# Learned estimates of DFT results for real and hypothetical materials (not simulated directly)

ML-r2SCAN meta-GGA gives RbFe2O6 (space group No. 51) a bulk modulus of 77 GPa.